ML estimates for possibly hypothetical materials (not simulated directly):

[ML-DFT-r2SCAN] C1 Eu1 Rh3 in No. 221: negative ratio of transverse to axial strain = 0.339
[ML-DFT-r2SCAN] Ta8 Y1 in No. 139: negative ratio of transverse to axial strain = 0.362